Sc3InN(110)/Na2PtO2(011) by ML-r2SCAN+rVV10 (remark: this method failed a lab check) => separation work 1.71 J m⁻²
CaAg(001)/ZrS2(0001) by ML-r2SCAN+rVV10 (remark: this method failed a lab check) => separation work 1.39 J m⁻²
Na(110)/V2B3(111) by ML-r2SCAN+rVV10 (remark: this method failed a lab check) => separation work 1.40 J m⁻²
Ca(111)/GaAs(100) by ML-r2SCAN+rVV10 (remark: this method failed a lab check) => separation work 2.40 J m⁻²
Pm-3m BaMoO3(111) on P63/mmc Zr2InN(0001) by ML-r2SCAN+rVV10 (remark: this method failed a lab check) => separation work 3.29 J m⁻²
F-43m CdS(100) on Fm-3m ZrO2(111) by ML-r2SCAN+rVV10 (remark: this method failed a lab check) => separation work 0.59 J m⁻²
R-3m TlErS2(0001) on Fm-3m BaF2(111) by ML-r2SCAN+rVV10 (remark: this method failed a lab check) => separation work 0.22 J m⁻²
Pt2B(10-10)/Te2O5(001) by ML-r2SCAN+rVV10 (remark: this method failed a lab check) => separation work 1.35 J m⁻²
Ir(100)/hexagonal GaN(11-20) by ML-r2SCAN+rVV10 (remark: this method failed a lab check) => separation work 3.23 J m⁻²
BiCuS2(001)/CoAsS(010) by ML-r2SCAN+rVV10 (remark: this method failed a lab check) => separation work 0.78 J m⁻²
P42/mnm RuO2(110) on Im-3m Mo(111) by ML-r2SCAN+rVV10 (remark: this method failed a lab check) => separation work 4.02 J m⁻²
Nb5Se4(100)/cubic TaN(100), lattice match 2 by ML-r2SCAN+rVV10 (remark: this method failed a lab check) => separation work 0.89 J m⁻²